# Neural-network predictions for materials that may not exist (not first-principles results)

compound, functional, remark, work of separation [J/m^2]
rhombohedral InSe (0001)/Ta2N (10-10) interface, ML-r²SCAN+rVV10, this method failed a lab check, 1.66
HfSiO4 (100)/Sr2SnS4 (010) interface, ML-r²SCAN+rVV10, this method failed a lab check, 0.75
TmAu (100)/CdSnAs2 (100) interface, ML-r²SCAN+rVV10, this method failed a lab check, 2.53
Cu (111)/GaAs (111)B interface, ML-r²SCAN+rVV10, this method failed a lab check, 1.94